Machine-learning estimates, not calculations

{"compound": "Pa(110)/TiRe(100) junction", "method": "estimated r²SCAN+rVV10", "separation work [J m⁻²]": 5.84}
{"compound": "LaRh2(100)/As(0001) junction", "method": "estimated r²SCAN+rVV10", "separation work [J m⁻²]": 1.82}
{"compound": "YNi2(110)/TaSb2(001) junction", "method": "estimated r²SCAN+rVV10", "separation work [J m⁻²]": 3.44}
{"compound": "Sn(100)/MnP-structured PdSi(011) stack", "method": "estimated r²SCAN+rVV10", "remark": "this method has passed no lab check, and failed one on pairs that react", "ideal work of separation (W_sep) [J m⁻²]": 1.55}
{"compound": "SrHg(110)/CdF2(110) junction", "method": "estimated r²SCAN+rVV10", "remark": "this method failed a lab check: work of separation", "separation work [J m⁻²]": 2.01}
{"compound": "Cr2AlC(0001)/Hf3Al3C5(0001) junction", "method": "estimated r²SCAN+rVV10", "separation work [J m⁻²]": 3.76}
{"compound": "VTc(100)/RuAl(100) junction", "method": "estimated r²SCAN+rVV10", "separation work [J m⁻²]": 8.75}
{"compound": "V(100)/AlB2(10-12) junction", "method": "estimated r²SCAN+rVV10", "separation work [J m⁻²]": 5.19}
{"compound": "MoB2(10-11)/TiH2(112) junction", "method": "estimated r²SCAN+rVV10", "separation work [J m⁻²]": 3.42}
{"compound": "Li(110)/Sn-terminated 211 MAX-structured Zr2SnC(0001) stack", "method": "estimated r²SCAN+rVV10", "remark": "this method has passed no lab check, and failed one on pairs that react", "ideal work of separation (W_sep) [J m⁻²]": 2.29}
{"compound": "P63/mmc PtSb(10-10) on I-42d AgAlSe2(110)", "method": "estimated r²SCAN+rVV10", "remark": "this method failed a lab check: work of separation", "separation work [J m⁻²]": 0.8}
{"compound": "TaNi3(010)/TaB2(10-11) junction", "method": "estimated r²SCAN+rVV10", "separation work [J m⁻²]": 4.33}
{"compound": "CuAu3(100)/Co2Al9(001) junction", "method": "estimated r²SCAN+rVV10", "separation work [J m⁻²]": 3.32}
{"compound": "FeNi3(110)/VH2(110) junction", "method": "estimated r²SCAN+rVV10", "separation work [J m⁻²]": 3.8}
{"compound": "P6/mmm YSi2(10-11) on R-3m La2GeI2(0001)", "method": "estimated r²SCAN+rVV10", "remark": "this method failed a lab check: work of separation", "separation work [J m⁻²]": 0.33}
{"compound": "Cs2S3(110)/Se(10-10) junction", "method": "estimated r²SCAN+rVV10", "separation work [J m⁻²]": 0.26}
{"compound": "PtIn2(111)/Ti2AlN(0001) junction", "method": "estimated r²SCAN+rVV10", "separation work [J m⁻²]": 3.13}
{"compound": "ScAl3(110)/FeNi(100) junction", "method": "estimated r²SCAN+rVV10", "separation work [J m⁻²]": 3.62}
{"compound": "KF(100)/Hf2N2S(01-11) junction", "method": "estimated r²SCAN+rVV10", "separation work [J m⁻²]": 0.54}
{"compound": "Ir(111)/rock salt-structured HfN(110) stack", "method": "estimated r²SCAN+rVV10", "remark": "this method has passed no lab check, and failed one on pairs that react", "ideal work of separation (W_sep) [J m⁻²]": 4.26}
{"compound": "fcc Co(111)/CaCl2(010) junction", "method": "estimated r²SCAN+rVV10", "remark": "this method failed a lab check: work of separation", "separation work [J m⁻²]": 0.71}
{"compound": "ScN(100)/InAs(100) junction", "method": "estimated r²SCAN+rVV10", "separation work [J m⁻²]": 0.92}
{"compound": "PdSi(011)/Cs2P3(111) junction", "method": "estimated r²SCAN+rVV10", "remark": "this method failed a lab check: work of separation", "separation work [J m⁻²]": 0.74}
{"compound": "YB2(11-20)/KMgF3(100) junction", "method": "estimated r²SCAN+rVV10", "remark": "this method failed a lab check: work of separation", "separation work [J m⁻²]": 1.31}
{"compound": "Ta(110)/olivine-structured BeAl2O4(100) stack", "method": "estimated r²SCAN+rVV10", "remark": "this method failed a lab check: a work of adhesion's change between two substrates", "ideal work of separation (W_sep) [J m⁻²]": 2.01}
{"compound": "RuIn3(101)/BaZnF4(010) junction", "method": "estimated r²SCAN+rVV10", "separation work [J m⁻²]": 0.45}
{"compound": "Rh(111)/ZrNi3(0001) junction", "method": "estimated r²SCAN+rVV10", "separation work [J m⁻²]": 5.22}
{"compound": "Sc2Se3(001)/CeO2(110) junction", "method": "estimated r²SCAN+rVV10", "separation work [J m⁻²]": 1.07}
{"compound": "Cu3Al(100)/PdHg(111) junction", "method": "estimated r²SCAN+rVV10", "separation work [J m⁻²]": 2.62}